Estimated by a model fitted to DFT

[surrogate r²SCAN+rVV10] Na(110) deposited on HfGeO₄(001) (remark: this method failed a lab check: a work of adhesion's change between two substrates): work of separation = 1.62 J/m²
[surrogate r²SCAN+rVV10] Y₂GeO₅(20-1) grown on CdTe(110): work of separation = 0.57 J/m²
[surrogate r²SCAN+rVV10] RuO₂(101) grown on VB(010): work of separation = 4.59 J/m²
[surrogate r²SCAN+rVV10] Pm-3n W(110) on Fm-3m NaBr(110) (remark: this method failed a lab check: work of separation): work of separation = 0.72 J/m²
[surrogate r²SCAN+rVV10] Pm-3m CoGa(111) on Im-3m Cr(110): work of separation = 4.51 J/m²
[surrogate r²SCAN+rVV10] La(001) deposited on HfN(001) (remark: this method has passed no lab check, and failed one on pairs that react): work of separation = 1.99 J/m²
[surrogate r²SCAN+rVV10] ThGe(100) grown on Cu₂ZnSiS₄(010) (remark: this method failed a lab check: work of separation): work of separation = 0.99 J/m²
[surrogate r²SCAN+rVV10] Nb(110) deposited on Nb₂C(0001) (remark: this method has passed no lab check, and failed one on pairs that react): work of separation = 5.07 J/m²
[surrogate r²SCAN+rVV10] Ag(110) grown on GaAsO₄(01-12) (remark: this method failed a lab check: work of separation): work of separation = 0.96 J/m²
[surrogate r²SCAN+rVV10] PtTe(0001) grown on CuSe₂(001): work of separation = 0.45 J/m²
[surrogate r²SCAN+rVV10] Im-3m Fe(100) on P42/mnm IrO2(110): work of separation = 3.38 J/m²
[surrogate r²SCAN+rVV10] Ta₂B(101) grown on NaF(100) (remark: this method failed a lab check: work of separation): work of separation = 0.74 J/m²
[surrogate r²SCAN+rVV10] rhombohedral CuAlO₂(01-12) grown on MgGeP₂(101): work of separation = 1.08 J/m²
[surrogate r²SCAN+rVV10] Co₂MnSi(111) grown on ZrH₂(101): work of separation = 3.14 J/m²
[surrogate r²SCAN+rVV10] Pt(100) grown on CuAu(110): work of separation = 3.68 J/m²
[surrogate r²SCAN+rVV10] PrHg(110) grown on ZrB₁₂(100): work of separation = 2.85 J/m²